crystal; symmetry; case; method; remark; result
Ag2CrSi; P4/nmm; neutral Ag vacancy, Ag-rich; ML-DFT (r2SCAN); -; formation energy 0.5 eV
AlBaH6Na; F-43m; -; ML-hybrid DFT (HSE06); -; optical permittivity ε_opt 3.6
Immm Sr2PdO3(001) on P-4m2 Ga2AsP(112) [zincblende (110)], fit 3; -; -; ML-r2SCAN+rVV10 with HSE06 band edges; -; valence band lineup (Sr2PdO3 measured from Ga2AsP) -0.1 eV
LaMo2O8Rb; P4/nnc; -; ML-r2SCANh; -; optical permittivity ε_opt 3.3
AsRuSb; P2_1/c; -; ML-r2SCAN and r2SCAN+rVV10; -; low-frequency dielectric constant 32
Co9Cu5Nb4Ni6Sn6(10-7) slab; C2/m; -; ML-DFT (r2SCAN); -; specific surface energy 1.8 J m⁻²
Co(10-10) contact to 1L-PdSe2; -; -; ML-r2SCAN+rVV10 with HSE06 band edges; this method failed a lab check; φ_Bn 1.1 eV
Ag5La9Sc2Si10Y4; P1; -; ML-DFT (r2SCAN); -; B_0 67 GPa